Cu2 Ga1 Pd9 in #123
functional: ML-r²SCAN
cohesive energy: 4.16 eV/atom

Ag2 Cu1 Te4 V1 in #111
functional: ML-r2SCAN+rVV10
cohesive energy: 3.37 eV/atom

Bi1 H1 O6 Ti2 in #25
functional: ML-r²SCAN
cohesive energy: 5.55 eV/atom

Sn5OS4 in Cmc21
functional: ML-r²SCAN
cohesive energy: 3.70 eV/atom

Cr1 Li2 Mg1 Se4 in #10
functional: ML-r²SCAN
cohesive energy: 3.42 eV/atom

Cu3 Ge2 Ti2 in #160
functional: ML-r²SCAN
cohesive energy: 4.40 eV/atom

Cu6 Ge1 In1 in #52
functional: ML-r2SCAN+rVV10
cohesive energy: 3.94 eV/atom

O7 Sb2 Sn1 in #9
functional: ML-r2SCAN+rVV10
cohesive energy: 4.54 eV/atom

Nb8N4Bi in I4/mmm
functional: ML-r²SCAN
cohesive energy: 6.35 eV/atom

Mo7 S3 Si6 in #2
functional: ML-r²SCAN
cohesive energy: 5.30 eV/atom

Cd2CoSe3 in P1
functional: ML-r2SCAN+rVV10
cohesive energy: 3.09 eV/atom

Li6Y3Hf14N20 in Pmmm
functional: ML-r²SCAN
cohesive energy: 6.62 eV/atom

CrZn3P4 in P21/c
functional: ML-r2SCAN+rVV10
cohesive energy: 3.10 eV/atom

Au6 Fe1 Hf2 Ir2 La8 Ru1 in #10
functional: ML-r²SCAN
cohesive energy: 5.18 eV/atom

Ag2BaHf2S6 in P-31m
functional: ML-r²SCAN
cohesive energy: 4.98 eV/atom

KMg2ScO4 in P2/m
functional: ML-r2SCAN+rVV10
cohesive energy: 5.49 eV/atom

As8 La3 Nb1 Pd16 Rh1 in #8
functional: ML-r²SCAN
cohesive energy: 4.58 eV/atom

Mg1 Mo2 O8 Sr1 in #9
functional: ML-r²SCAN
cohesive energy: 5.70 eV/atom

Na2CsCl4 in I-42m
functional: ML-r²SCAN
cohesive energy: 2.93 eV/atom

Mn2 Na2 Se3 in #15
functional: ML-r²SCAN
cohesive energy: 3.46 eV/atom

Ag1 Cu1 F6 Ir1 in #102
functional: ML-r²SCAN
cohesive energy: 3.63 eV/atom

Er1 P3 Zn3 in #194
functional: ML-r2SCAN+rVV10
cohesive energy: 3.63 eV/atom

Y7AgPd2H in Cmc21
functional: ML-r²SCAN
cohesive energy: 4.34 eV/atom

C4H13Rb5O16P2 in C2/c
functional: ML-r2SCAN+rVV10
cohesive energy: 4.51 eV/atom